formula, space group, system, theory, remark, result
ordered Mg0.2Zn0.8Se, No. 36, "point defect Va(Se)^0, in the selenium-rich limit", ML-r²SCAN+rVV10, -, defect formation enthalpy ΔHf 3.88 eV
amorphous Lu65Te35 oxide, -, -, ML-r2SCAN meta-GGA, a learned potential made the glass, static dielectric constant 15.4
In0.0625Al0.9375P/In0.4375Al0.5625As0.625P0.375 on GaAs(001), -, -, ML-HSE06 + SOC, this method failed a lab check, conduction band offset of In0.4375Al0.5625As0.625P0.375 with respect to In0.0625Al0.9375P 0.46 eV
CaLa5Se8, I-4, -, ML-r2SCAN meta-GGA, -, bulk elastic modulus 64 GPa
KMg2P11, No. 8, point defect Va(P), ML-HSE06 hybrid DFT, further charges may be stable, (0/-) thermodynamic transition level above the valence band edge 1.28 eV
P-4m2 Ga2AsP(100) [zincblende (110)] on Pm-3m Mg3NF3(100), -, -, ML-r²SCAN+rVV10, this method failed a lab check, work of separation 0.62 J/m2
K2Rb4TiAs4, No. 113, -, "ML-r²SCAN, averaged at 300 K, over all directions", -, mean hole effective mass mh* 3.7 m_0
melt-quenched amorphous Ta-Zr-Hf-O (cation ratio Ta:Zr:Hf = 58:34:8), -, -, ML-r²SCAN+rVV10, a learned potential made the glass, energy of formation -3.28 eV/atom
BaCaGaTaO6, F-43m, -, ML-PBE0, -, optical dielectric constant 4.06
Hf2TiBi2, No. 36, -, ML-r2SCAN meta-GGA, -, unscreened plasma frequency 1.99 eV
FeCr3N2, P4/nmm, -, ML-r2SCAN meta-GGA, -, bulk elastic modulus 183 GPa
"interface of InAs with Hg0.25Zn0.25Cd0.0625Mg0.4375Se, coherently strained to (001)-oriented InP", -, -, ML-HSE06 + SOC, this method failed a lab check, conduction band offset of Hg0.25Zn0.25Cd0.0625Mg0.4375Se with respect to InAs 0.45 eV
2L-TaS3, -, -, ML-r²SCAN+rVV10, this method failed a lab check, work of separation 0.345 J/m2
RbVBr3, No. 146, -, ML-r²SCAN+U+rVV10 and HSE06, -, optical dielectric constant 3.16
TaSe3, No. 59, (100) surface plane, ML-DFT (PBEsol), -, surface energy γ 0.19 J/m2
ordered TlIn0.75Al0.25S2, No. 1, point defect Sb(S), ML-r²SCAN+rVV10 with HSE06 band edges, further charges may be stable, (0/-) thermodynamic transition level above the valence band edge 0.74 eV